Calculated results with some random noise added

When the Zn–vacancy complex (Zn_Ga–V_Ga) in wurtzite gallium mononitride [P63mc, #186] is calculated with approximate HSE (remark: Zn_Ga–v_Ga(0) can rearrange into a lower defect; the host may rearrange around Zn_Ga–v_Ga(0); Zn_Ga–v_Ga can rearrange into a lower defect), the transition level ε(0/-) measured down from the CBM is 1.84 eV.
We ran approximate HSE on Ga_i migration in moly disulfide (MoS2) [P63/mmc, #194] (bulk 2H, q=+1) (remark: r2SCAN's barrier changed by -0.12 eV from the smaller supercell to the larger, so it may not be converged in the cell's size) and found that its migration barrier in the (0 0 1) plane is 0.99 eV.